Q: What does ML-r²SCAN give for Sr8Y3InBi4O24 (P21/m)?
A: The predicted band gap in the presence of spin-orbit coupling is 1.91 eV.

Q: What does ML-r²SCAN give for Y2PdIr3Ge4 (P-4m2)?
A: The predicted band gap in the presence of spin-orbit coupling is 0.00 eV.